formula, space group, case, method, E_vac − E_VBM [eV]
trigonal Mn2P2Sr, "P-3m1, #164", (10-11)-oriented surface, ML-DFT (r2SCAN), 3.52
cubic CsEuO2, "Fm-3m, #225", (111)-oriented surface, ML-r2SCAN+rVV10, 1.74
monoclinic I2NbTe2, "C2/m, #12", (311)-oriented surface, ML-r2SCAN+rVV10, 5.13
Sc3InSe6, C222, (001) surface, ML-DFT (r2SCAN), 5.79
hexagonal CaSSeZn, "P63mc, #186", (10-10)-oriented surface, ML-DFT (r2SCAN), 5.36
cubic O7Pd2Y2, "Fd-3m, #227", (100)-oriented surface, ML-r2SCAN+U+rVV10, 4.62
tetragonal K4S4V, "P42/nmc, #137", (210)-oriented surface, ML-r2SCAN+rVV10, 2.43
orthorhombic AlAsSe3Zn3, "C2221, #20", (100)-oriented surface, ML-r2SCAN+rVV10, 5.76